compound	theory	remark	energy of formation ΔE_f [eV atom⁻¹]
melt-quenched amorphous Co–P (60 at.% Co and 40 at.% P)	ML-DFT (r2SCAN)	a learned potential made the glass	-0.3
melt-quenched amorphous Ga0.33B0.32Ge0.19In0.16O1.595	ML-r2SCAN+rVV10	a learned potential made the glass	-2.1
amorphous Zr47Mo46Al7 oxide	ML-r2SCAN+rVV10	a learned potential made the glass	-2.9
amorphous Ge24As7S66Te3	ML-r2SCAN+rVV10	a learned potential made the glass	-0.2
melt-quenched amorphous Hf0.72Ti0.23Ba0.05O1.95	ML-r2SCAN+rVV10	a learned potential made the glass	-3.6
melt-quenched amorphous Ge0.14Te0.38S0.48	ML-r2SCAN+rVV10	a learned potential made the glass	-0.1
amorphous Ti35N32B10O23 at 2.285 g/cm³	ML-r2SCAN+rVV10	a learned potential made the glass	-2.0
a-Ni0.48Ti0.46Pt0.06	ML-DFT (r2SCAN)	a learned potential made the glass	-0.4
amorphous Al87Hf13 oxide	ML-r2SCAN+rVV10	a learned potential made the glass	-3.3
melt-quenched amorphous Ge0.25As0.13Se0.62	ML-r2SCAN+rVV10	a learned potential made the glass	-0.1
amorphous Ge40In36Te13Fe11	ML-r2SCAN+rVV10	a learned potential made the glass	0.1
melt-quenched amorphous Ta0.51Mg0.49O1.765	ML-r2SCAN+rVV10	a learned potential made the glass	-3.0